Surrogate-model predictions for possibly hypothetical materials (not simulated directly)

Within ML-r2SCAN+U, FrVOF3 (Pbam) is found to have a second-order elastic constant C13 of 19 GPa.
Ca₄MoO₇ (#216) was studied in ML-r2SCAN with spin–orbit coupling, where its r2SCAN Eg w/ SOC equals 2.79 eV.